Machine-learning estimates, not calculations

LiTaO3 (space group R3c), In migration by the interstitial mechanism, rhombohedral, charge +1 by ML-HSE06 → migration barrier 1.18 eV
β-gallium(III) oxide, Ga interstitial complexed with a F interstitial by estimated HSE06 → E_bind (positive means attraction) for (F_i-Ga_i)^{0} formed from F_i^{-1} + Ga_i^{+1} 0.88 eV